{"compound": "La2Rh2Al", "space_group": "#15", "method": "ML-DFT (r2SCAN)", "formation energy [eV per atom]": -0.84}